Output of a DFT surrogate.

When the interface between crystalline Ta₃HfC₄ and ZrO₂ is calculated with ML-r2SCAN (remark: a learned potential made the glass), the work of adhesion Wad for rigid separation is 2.2 J m⁻².

We ran ML-r2SCAN on the interface between crystalline TaWN₂ and HfO₂ (remark: a learned potential made the glass; this method failed a lab check) and found that its effective work function (EWF) is 4.6 eV.